Values estimated by a neural network.

Task: estimate the ML model of a learned potential result for amorphous As52La48 oxynitride with 24% N.
Answer: density 5.31 g/cm3

Q: What does ML-HSE06 give for the (01-1) face of triclinic V$_6$Fe$_4$Mn$_3$O$_{24}$ in P-1 (from the bulk band edges)?
A: The ionization potential is 7.28 eV.

Task: estimate the ML-r²SCAN+rVV10 result for cubic BiMgLi in F-43m.
Answer: effective mass of a hole (m*$_h$) 0.38 m0

Q: What does ML-HSE06 on a learned potential's paths give for Ca migration by the vacancy mechanism in CaBi2O6 in P-31m (charge: 2, path: the easiest)?
A: The migration energy barrier is 2.36 eV.